# Properties predicted by machine learning (not calculations)

ML-r²SCAN run on NbRh₃ contact on AlGaN₂(101̄0) finished: interface energy = 2.05 J/m²
ML-r²SCAN run on Ca₅Si₃ contact on GaAs(100) finished: interface energy = -0.85 J/m²
ML-r²SCAN run on LuSi contact on β-Ga₂O₃(100) finished: interface energy = -4.46 J/m²
ML-r²SCAN run on PtIn₂ contact on ZnS(110) finished: interface energy = 1.02 J/m²
ML-r²SCAN run on CoSn₂ contact on GaSb(110) finished: interface energy = 0.61 J/m²
ML-r²SCAN run on YNi on GaAs(001) finished: interface energy = -1.36 J/m²
ML-r²SCAN run on Sc₃In contact on GaSb(100) finished: interface energy = -0.87 J/m²
ML-r²SCAN run on Gd₃Si₅ contact on CdS(101̄0) finished: interface energy = -0.88 J/m²
ML-r²SCAN run on V₃Sn contact on GaN(0001) finished: interface energy = 0.75 J/m²
ML-r²SCAN run on ScAu contact on GaAs(100) finished: interface energy = -0.02 J/m²
ML-r²SCAN run on Nb3Os on Si(110) finished: interface energy = 0.30 J/m²
ML-r²SCAN run on TiRe contact on GaN(0001̄) finished: interface energy = 1.23 J/m²